These calculated values have been blurred a little, so none is exact.

For a system consisting of a Mg0.8125Hg0.1875S/ZnSe0.875S0.125 heterostructure, coherently strained to (001)-oriented GaAs, the approximate HSE06+SOC hole barrier from the first layer into the second is about -0.9 eV.
The approximate HSE functional places the binding energy (positive if they attract) (between neutral defects) for Te on Sb's site next to Zn on Ga's site in zinc-blende GaSb (F-43m) at about 1.62 eV.
Based on approximate HSE, the energy relative to the main interface site (in place of As, in the interior of GaAs) for S in place of As or P at the interface of In0.5Ga0.5P on GaAs(001) (1.56×10¹⁴ per cm²) is estimated at 0.22 eV.
Q: What is the approximate r2SCAN+rVV10 work of separation for an Al(111)/Ni3Ge(111) stack? A: 2.80 J/m².
Note that the approximate dielectric-dependent hybrid+SOC hole barrier from the first layer into the second for β-Al0.75In0.25GaO3/β-Al0.25Ga1.75O3 on β-Al0.25In0.25Ga1.5O3(−201) (remark: this method failed a lab check: barrier for holes) is 0.2 eV.
Modelling SrBi2Ta2O9(110)/BeO(10-10) with approximate r2SCAN+rVV10 with HSE06 band edges, one finds that the conduction offset (film less substrate) is -5.2 eV.
